Estimates, from a fitted model

Table. ML-estimated elastic constant c12 [GPa].
Sm₂Ni₃Ca is 47.0
Li2Ca3Tm2F14 is 47.8
Rb₂SrHI₃ is 8.9
YAlO₄ is 117
Rb2AgBiCl6 is 20.9
PrAl₉Si₆Ni₄ is 73
Hf0.33Y0.67 is 37.1
Hf₀.₇₃Y₀.₂₇O₁.₉₀₉ [Fm3̄m] is 98
Mn₃Tl₃Sb₂Br₁₅ is 14.3
Ce₅Si₃ is 30.3
Ho2Cu3S2F8 is 51
Mn₀.₆₅Pd₀.₃₅ is 90
Mo₃Sb₅.₄₇Te₁.₅₃ is 73
CsI0.25Br0.75 is 8.9
GdNiAg is 65
Co3Ge is 141